Ni29GeBi2B6 (Fm-3m)
functional: ML-r2SCAN
G: 78 GPa

crystalline Ru3Al/amorphous ZrO2 interface
functional: ML-r2SCAN
remark: a learned potential made the glass; this method failed a lab check
effective workfunction Φ_eff: 4.3 eV

YBO3 (Pnma, No. 62), (401) surface
functional: ML-r2SCAN+rVV10
VBM depth below vacuum: 6.4 eV

C7H12N2O2 (P-1)
functional: ML-HSE06
predicted energy band gap: 5.4 eV

Ti2GaC(0001) (P63/mmc) deposited on HfS2(0001) (P-3m1)
functional: ML-r2SCAN+rVV10 with HSE06 band edges
remark: this method failed a lab check
n-SBH: 0.2 eV

Er2CoGa (Fm-3m), (331) surface
functional: ML-r2SCAN+rVV10
electron work function: 3.5 eV

Ag2SnAs2Se6S2 (P-3, No. 147)
functional: ML-r2SCAN
lattice contribution to the thermal conductivity at 300 K (directional average, single isotope per element, r2SCAN + BTE): 0.6 W m⁻¹ K⁻¹

monolayer HfSe2 on Pt(100)
functional: ML-r2SCAN+rVV10 with HSE06 band edges
remark: this method failed a lab check
n-SBH: 0.5 eV

BePdAu6 (I4/mmm, No. 139), (100) surface
functional: ML-RPBE
ΔE_CO* (RPBE): -0.6 eV

CsRbGa2NbO5(AsO4) (Pm, No. 6)
functional: ML-r2SCAN
G: 27 GPa

Al0.4375Ga0.5625Sb/In0.25Al0.75As0.75Sb0.25 on In0.25Ga0.75As(001)
functional: ML-HSE06 with spin–orbit coupling
remark: this method failed a lab check
conduction band offset ΔEc (positive if lower in the first layer): 0.0 eV

non-crystalline Zr0.57P0.43O2.215
functional: ML-r2SCAN
remark: a learned potential made the glass
zero-frequency dielectric constant: 12